crystal; functional; remark; work of adhesion (Wad) [J/m2]
VSe3 bilayer; ML-r2SCAN+rVV10; this method failed a lab check; 0.37
TiAlSe bilayer; ML-r2SCAN+rVV10; this method failed a lab check; 0.41